Predictions of a model fitted to DFT for real and hypothetical materials (not simulated directly).

formula; space group; theory; result
orthorhombic YRu5Al6; #71; ML-DFT (r2SCAN); spectral width of the hyperbolic regime 0.000 eV
triclinic Sr2WN3; #2; ML-r2SCAN shifted to the HSE06 gap; ideal PCE at 0.5 μm absorber thickness (direct transitions only) 20.3 %